Approximate values from a learned model for materials that may not exist.

ML-r2SCAN+rVV10 shifted to the HSE06 gap run on triclinic RbNpH₂Cl₈ (space group #2) finished: optical constant n at 589 nm = 1.8
ML-r2SCAN run on orthorhombic Ni₆Pt₂Si (space group #44) finished: sound velocity vT (shear mode) = 2.5 km/s